# ML estimates for known or invented materials (not simulated directly)

ML-r2SCAN+U predicts that RbAg2SbV2O8 (P-3) (300 K) has a median mean free path Λ of thermal energy carriers of 3.6 nm.
ML-r2SCAN predicts that Mg2Nb10V2GeRu3 (P2/m) has an imaginary part of the interband dielectric function at 0.5 eV of 95.
ML-r2SCAN+U+rVV10 gives CrGa6FeO16 (P2) a stiffness matrix element C11 of 344 GPa.
ML-r2SCAN gives Sr4HgO5 (C2/m) a V/N of 16.8 A^3/atom.
ML-r2SCAN predicts that K12Ca4H5Cl15 (P-1) has an electron effective mass along [001] of 0.91 mₑ.
ML-r2SCAN and HSE06 gives Nd5Ta2O12 (C2/m) an index of refraction (n) of 2.08.
ML-r2SCAN gives IrCu4 (R-3m) a stiffness matrix element C13 of 111 GPa.
ML-r2SCAN+rVV10 predicts that Ca2KBi3 (C2/c) has an imaginary part of the interband dielectric function at 0.75 eV of 17.9.